Estimates, from a fitted model

For each compound: ML-estimated lattice constant c [ångströms]; ML-estimated formation enthalpy [eV/atom]
CaFSe3Sr2 [No. 139] 16.2 -2.5
Eu4In2Te2S5 [No. 127] 8.5 -1.7
BaPO3 [No. 164] 8.1 -3.1
LuSn2Os3 [No. 191] 5.5 -0.18
Ga6B5O15F3 [No. 176] 7.5 -2.6
NdAl0.2325Ga0.6975Ge0.98 [No. 109] 15.1 -0.77
GdNi2.5B2.5 [P6/mmm] 5.3 -0.52
BaNi2BO3F3 [No. 173] 9.5 -2.6
SrMg1.13Ga0.87 [No. 129] 10.3 -0.30
Ba0.59Sr0.41SnF4 [No. 129] 13.2 -3.2
Ce2GePd [No. 123] 7.8 -0.9
Ba4Gd4Cd3PtSe15 [No. 186] 7.9 -1.7
Sm2NiO4 [No. 122] 10.6 -3.0
Lu2Pt7 [No. 194] 7.7 -0.9
Ba2PBr [No. 166] 27.7 -1.8
Li3Ga3Ag2 [No. 134] 6.1 -0.26
Sr6La2Ti4O17 [P63/mmc] 15.1 -3.5
Cs0.99Rb0.01InS2 [No. 122] 10.1 -1.2
CeIn7La0.08Pt1.92 [I4/mmm] 17.7 -0.56
SIr2O6 [P42/mnm] 8.1 -1.0
La3FeAlS7 [P63] 6.1 -2.0
SnNi2 [P63/mmc] 5.3 -0.23
PrFe0.21Pd1.79P2 [No. 139] 10.7 -1.0
Ba3Zn1.34Ni0.66O6 [No. 167] 12.3 -2.3